Estimates for ideal, clean interfaces

Formula	Method	Remark	Result
Be(0001)/Nb5Ge3(211) interface	surrogate r2SCAN+rVV10	-	work of separation per unit area 3.39 J/m^2
Hf(0001) on Ti2N(111) (anti-rutile structure)	surrogate r2SCAN+rVV10	this method has passed no lab check, and failed one on pairs that react	interface separation energy 3.63 J/m^2